ML estimates for materials that may not exist (not simulated directly)

| Crystal | Symmetry | Case | Functional | Remark | Result |
|---|---|---|---|---|---|
| TaAs2(100) on top of SrMg2As2(10-11) | - | - | ML-r²SCAN+rVV10 | this method failed a lab check | ideal work of separation 0.96 J/m2 |
| a-Sn-Ga-Si-Zn-O (cation ratio Sn:Ga:Si:Zn = 46:31:13:10) | - | - | ML-r²SCAN+rVV10 | a learned potential made the glass | formation energy per atom -1.96 eV atom⁻¹ |
| intermetallic Cu3Al | No. 223 | v_Cu^{×} center, at the Cu-rich extreme | ML-DFT (r2SCAN) | - | formation enthalpy 0.87 eV |
| MnCoSn | P-62m | - | ML-DFT (PBEsol) | - | electron-phonon resistivity at 300 K 42.8 μΩ·cm |
| Os(0001)–ML BiOCl interface | - | - | ML-r²SCAN+rVV10 with HSE06 band edges | this method failed a lab check | n-type Schottky barrier height -0.11 eV |
| Fe3Si15Os10Pt2 | No. 155 | - | ML-DFT (r2SCAN) | - | estimated band gap 0.00 eV |
| KTlCO3 | P-3m1 | - | ML-r²SCAN+rVV10 | - | me* 0.73 m₀ |
| potassium erbium sulfide KErS2 | No. 166 | (21-31) facet, from the bulk band edges | ML-r²SCAN+rVV10 | 4f levels left out | IP 4.87 eV |
| β-Al1.5Ga0.5O3/β-Ga2O3 on β-Al0.75In0.25GaO3(001) | - | - | an ML model of a dielectric-dependent hybrid + SOC | this method failed a lab check | conduction band offset (β-Ga2O3 relative to β-Al1.5Ga0.5O3) -1.29 eV |
| Ag(111) on PbF2(111) (fluorite structure) | - | - | ML-r²SCAN+rVV10 with HSE06 band edges | - | n-type Schottky barrier height 2.25 eV |
| intermetallic Ca4CuGa3 | No. 38 | (100) facet | ML-r²SCAN+rVV10 | - | E_vac − EF 2.77 eV |
| intermetallic Sr5In3Ga9Pt19 | No. 166 | - | ML-DFT (r2SCAN) | - | G-modulus 50 GPa |
| titanium tantalum oxide Ti3TaO4 | No. 221 | (110) facet | ML-RPBE | - | E_ads(H) from RPBE -0.68 eV |
| RbSnBi | C2221, no. 20 | substitutional Ir on the Bi site | an ML model of the study of a defect (r²SCAN, against HSE06's band edges) | further charges may be stable | defect formation enthalpy at mid-gap EF under the growth conditions most favourable to the defect 2.52 eV |
| intermetallic MgCu2Au2 | No. 12 | (20-1) facet | ML-DFT (r2SCAN) | - | E_vac − EF 4.30 eV |
| intermetallic Cr2Rh3Ir3 | No. 47 | - | ML-DFT (r2SCAN) | - | estimated band gap 0.00 eV |
| intermetallic BaCrCuIn5 | No. 44 | - | ML-DFT (r2SCAN) | - | formation energy per atom -0.23 eV atom⁻¹ |
| interface between a-Sr0.9Ge0.1O1.1 and GaN | - | - | ML-r²SCAN with hybrid band edges | a learned potential made the glass; this method failed a lab check | conduction band offset (Sr0.9Ge0.1O1.1 relative to GaN) 1.17 eV |
| B4Ti3O12 | No. 94 | - | ML-DFT (r2SCAN) | - | formation energy per atom -2.83 eV atom⁻¹ |
| uranium titanium silver carbide U2Ti3AgC3 | No. 63 | v_Ti^{×} center, at the Ti-rich extreme | ML-DFT (r2SCAN) | - | formation enthalpy 3.63 eV |
| Ni3N(0001) on top of GdScO3(001) | - | - | ML-r²SCAN+rVV10 | this method failed a lab check | ideal work of separation 2.12 J/m2 |
| iron-tantalum-boron metallic glass (52 at.% Fe, 18 at.% Ta and 30 at.% B) | - | - | ML-DFT (r2SCAN) | a learned potential made the glass | density 9.89 g/cm3 |
| graphite–ML SnSe interface | - | - | ML-r²SCAN+rVV10 with HSE06 band edges | this method failed a lab check | n-type Schottky barrier height 1.34 eV |
| SrZrO3/KNbO3 on Ba0.5Pb0.5TiO3(001) | - | - | an ML model of a dielectric-dependent hybrid + SOC | this method failed a lab check | conduction band offset (KNbO3 relative to SrZrO3) -2.57 eV |